Estimated by a model fitted to DFT

compound & case & functional & pair binding energy (Ba_{Hf}⁻² + Mn_{i}⁰ -> (Ba_{Hf}–Mn_{i})⁻², > 0 is attractive) [eV] \\
\hline
m-hafnium oxide & Ba_{Hf}-Mn_{i} & estimated HSE06 & 0.38 \\